# Learned estimates of DFT results for real and hypothetical materials (not first-principles results)

calcium silver magnesium telluride (Ca5Ag12MgTe12) (P-1) by ML-HSEsol => predicted energy band gap 1.4 eV
4H-SiC/a-Nb0.8Si0.2O2.4 interface by ML-r2SCAN with hybrid band edges (remark: a learned potential made the glass; this method failed a lab check) => conduction band discontinuity (barrier for electrons) 0.0 eV
amorphous Bi79W21 oxide by ML-r2SCAN+rVV10 (remark: a learned potential made the glass) => ΔE_form -1.6 eV per atom
Pbcm TlF(100) on R-3c AlF3(01-12) by ML-r2SCAN+rVV10 (remark: this method failed a lab check) => work per unit area to separate the interface into two free surfaces 0.2 J m-2
SiTeS (P3m1), Te vacancy by ML-DD-RSH-CAM (remark: further charges may be stable) => trap level Et − Ev (0/+) 0.6 eV
amorphous C46Ti33Hf21 oxide by ML-r2SCAN+rVV10 (remark: a learned potential made the glass) => density ρ 4.6 g/cm³
europium manganese antimonide (EuMn2Sb2) (P-3m1), (11-20) surface plane by ML-r2SCAN+rVV10 => work function Φ 3.8 eV
Ir2Ta4SrBa6O21 (C2/c) by ML-HSE => predicted energy band gap 1.5 eV
barium calcium oxide (Ba2CaO3) (Immm), (103) surface plane by ML-r2SCAN+rVV10 => VBM depth below vacuum 3.3 eV
BiRbOSe (Pca2_1) by ML-r²SCAN => CBM effective mass 0.5 m_0
SrRuO3(010) contact on CaAl4O7(11-1) by ML-r2SCAN+rVV10 with HSE06 band edges (remark: this method failed a lab check) => n-SBH 3.0 eV
Cd3S2Se (P2/m) by ML-HSE06+D3 => predicted energy band gap 1.7 eV
Lu5GaS9 (P-1), Zr on Lu's site by ML-DD-RSH-CAM (remark: further charges may be stable) => trap level Et − Ev (-/0) 3.3 eV
Bi2GeO5 (Cmc21), N on O's site by ML-r2SCAN with HSE06 band edges (remark: further charges may be stable) => trap level Et − Ev (0/+) 0.7 eV
Ti4GaCu4Si3Ni4 (Fm-3) by ML-r²SCAN => ΔHf -0.5 eV per atom
V3Ge(100) contact on MoO3(100) by ML-r2SCAN+rVV10 with HSE06 band edges (remark: this method failed a lab check) => n-SBH 0.2 eV
Zr2Pt2Zn3 (C222) by ML-r²SCAN => shear modulus G 54 GPa
FePt(101) contact on SnO2(100) by ML-r2SCAN+rVV10 with HSE06 band edges (remark: this method failed a lab check) => n-SBH 0.0 eV
TiAt2 (P-3m1) by ML-r2SCAN+rVV10 => CBM effective mass 3 m_0
In0.3125Ga0.6875As/In0.4375Al0.4375Ga0.125As on GaAs(001) by ML-HSE06 + spin-orbit coupling (remark: this method failed a lab check) => Ev(In0.3125Ga0.6875As) - Ev(In0.4375Al0.4375Ga0.125As) 0.2 eV
Ba4Mg3AlS2Cl13 (I4/mmm) by ML-HSE => predicted energy band gap 4.2 eV
magnesium cobalt tungsten oxide (Mg2CoWO6) (C2/m) by ML-r2SCAN+U and HSE06 => static relative permittivity 17
Pb4LuTaSe2 (P2/m) by ML-r2SCAN+rVV10 => ωp 4.2 eV
potassium lithium magnesium chloride (K3LiMg2Cl8) (P-3m1) by ML-r2SCAN+rVV10 => predicted energy band gap 5.7 eV